| Crystal | Space group | Theory | Predicted E_g [eV] |
|---|---|---|---|
| monoclinic intermetallic Ni3Ag4Sn4Au8 | C2/m | ML-DFT (r2SCAN) | 0.0 |